Compound  Space group  Functional  ion-clamped dielectric constant (r²SCAN)
CdBe3Se4  R3m  ML-r²SCAN  5.8
Ca$_{2}$ZnNP  Pmmn, orthorhombic  ML-r²SCAN  7.5